Machine-learning estimates, not calculations

Formula, Space group, System, Functional, Result
ZnO, P63mc, "As migration by the interstitial mechanism, wurtzite, charge +5", surrogate r2SCAN, long-range migration barrier 1.76 eV
C, -, "0 state of interstitial Ag atoms, diamond-cubic", ML-estimated r2SCAN, migration barrier 1.86 eV